Within ML-HSE06 hybrid DFT, the (110) surface of magnesium selenide (F-43m) (from the bulk band edges) is found to have an ionization energy of 6.9 eV.

The (221) surface of ZnEuB3O7 (Cmme) (from the bulk band edges) was studied in ML-r²SCAN+U, where its ionization energy equals 7.0 eV.

Within ML-r²SCAN+U, the (10-11) surface of manganese metasilicate (R-3c) (from the bulk band edges) is found to have an ionization energy of 6.1 eV.

Within ML-r2SCAN meta-GGA, the (110) surface of SrSiAs3 (Pna21) (from the bulk band edges) is found to have an ionization energy of 4.4 eV.

Within ML-r2SCAN meta-GGA, the (103) surface of AgLiAl2Se4 (I-42m) (from the bulk band edges) is found to have an ionization energy of 5.9 eV.

The (10-1) surface of hafnium oxide Hf12O23 (P1) (from the bulk band edges) was studied in ML-HSE06 hybrid DFT, where its ionization energy equals 3.8 eV.

The (010) surface of copper molybdenum oxide Cu2Mo4O13 (P-1) (from the bulk band edges) was studied in ML-HSE06 hybrid DFT, where its ionization energy equals 7.1 eV.

The (111) surface of Ti4BiSr2KO12 (Pmm2) (from the bulk band edges) was studied in ML-HSE06 hybrid DFT, where its ionization energy equals 6.4 eV.

The (120) surface of LiHCo2O4 (P21/c) (from the bulk band edges) was studied in ML-HSE06 hybrid DFT, where its ionization energy equals 6.3 eV.

Within ML-r2SCAN meta-GGA, the (101) surface of yttrium molybdate (P-421m) (from the bulk band edges) is found to have an ionization energy of 7.8 eV.

The (010) surface of Nb2(CO3)2(C2O4)·2H2O (Cmcm) (from the bulk band edges) was studied in ML-r²SCAN+rVV10, where its ionization energy equals 6.1 eV.

The (131) surface of indium tantalate (Cmmm) (from the bulk band edges) was studied in ML-HSE06 hybrid DFT, where its ionization energy equals 8.2 eV.

The (101) surface of germanium selenide (Pnma) (from the bulk band edges) was studied in ML-HSE06 hybrid DFT, where its ionization energy equals 5.2 eV.

The (01-15) surface of sodium yttrium selenide NaYSe2 (R-3m) (from the bulk band edges) was studied in ML-HSE06 hybrid DFT, where its ionization energy equals 5.5 eV.

The (010) surface of CdAlSiAs3 (Cc) (from the bulk band edges) was studied in ML-r2SCAN meta-GGA, where its ionization energy equals 5.2 eV.

The (010) surface of Sr2Ir2O2Se3 (C2/m) (from the bulk band edges) was studied in ML-HSE06 hybrid DFT, where its ionization energy equals 4.6 eV.

Within ML-HSE06 hybrid DFT, the (011) surface of Sr2ScGaO5 (Imma) (from the bulk band edges) is found to have an ionization energy of 4.6 eV.

Within ML-r2SCAN meta-GGA, the (103) surface of magnesium gallium telluride MgGa2Te4 (I-4) (from the bulk band edges) is found to have an ionization energy of 5.8 eV.

Within ML-HSE06 hybrid DFT, the (10-10) surface of tungsten dinitride (P63/mmc) (from the bulk band edges) is found to have an ionization energy of 4.9 eV.

The (210) surface of rubidium osmium oxide Rb2OsO5 (Pnma) (from the bulk band edges) was studied in ML-r2SCAN meta-GGA, where its ionization energy equals 5.7 eV.

The (10-11) surface of BaAl2O4 (P6322) (from the bulk band edges) was studied in ML-r2SCAN meta-GGA, where its ionization energy equals 6.2 eV.

The (001) surface of Rh2O3(II)-type gallium oxide (from the bulk band edges) was studied in ML-HSE06 hybrid DFT, where its ionization energy equals 8.6 eV.

Within ML-HSE06 hybrid DFT, the (10-11) surface of Bi2ZrBa3TeO11 (P-3c1) (from the bulk band edges) is found to have an ionization energy of 5.0 eV.

Within ML-r2SCAN meta-GGA, the (010) surface of vanadium tungsten oxide V2W3O14 (P1) (from the bulk band edges) is found to have an ionization energy of 8.4 eV.